# ML estimates for possibly hypothetical materials

Ca2N/ZnTe (110) contact by ML-r²SCAN -> interface energy E_int -1.06 J/m^2
YC2 on AlGaN2(10-10) by ML-r²SCAN -> interface energy E_int 0.86 J/m^2
Ta2AlC/Si (111) contact by ML-r²SCAN -> interface energy E_int 0.60 J/m^2
HfSn/α-Ga2O3 (0001) contact by ML-r²SCAN -> interface energy E_int -3.53 J/m^2
YCu2/Cd2SeTe (110) contact by ML-r²SCAN -> interface energy E_int -0.90 J/m^2
Na/BAs (001) contact by ML-r²SCAN -> interface energy E_int -0.60 J/m^2
Co on c-BN(110) by ML-r²SCAN -> interface energy E_int 4.53 J/m^2
LaPb3 on AlGaN2(000-1) by ML-r²SCAN -> interface energy E_int 1.10 J/m^2
YSi/GaAs (110) contact by ML-r²SCAN -> interface energy E_int -0.60 J/m^2
Re2P/Ga2AsSb (110) contact by ML-r²SCAN -> interface energy E_int 1.33 J/m^2
Ti5Te4/AlGaAs2 (110) contact by ML-r²SCAN -> interface energy E_int 0.42 J/m^2
ScPd2Ga/Si (110) contact by ML-r²SCAN -> interface energy E_int 0.42 J/m^2
V4As3/N-terminated diamond (100) contact by ML-r²SCAN -> interface energy E_int 3.08 J/m^2
RhBi2/Si (100) contact, with Pt segregated at the interface by ML-r²SCAN -> interface energy E_int 0.09 J/m^2
Er2Pt on H-terminated diamond(111) by ML-r²SCAN -> interface energy E_int 0.10 J/m^2
IrGe/InAlP2 (110) contact by ML-r²SCAN -> interface energy E_int 0.76 J/m^2
NbO on GaN(0001) by ML-r²SCAN -> interface energy E_int -1.15 J/m^2
Pd3P/Si (100) contact by ML-r²SCAN -> interface energy E_int 0.10 J/m^2
Sc3RuC4/InGaAs2 (110) contact by ML-r²SCAN -> interface energy E_int -0.14 J/m^2
TiPt3/GaAs (100) contact by ML-r²SCAN -> interface energy E_int 0.79 J/m^2
ScIn3/diamond (111) contact by ML-r²SCAN -> interface energy E_int 2.98 J/m^2
Ta2Co on Si(111) by ML-r²SCAN -> interface energy E_int 0.13 J/m^2
YZn12/GaN (000-1) contact by ML-r²SCAN -> interface energy E_int 1.26 J/m^2
Nb3Ir/InAs (110) contact by ML-r²SCAN -> interface energy E_int 0.91 J/m^2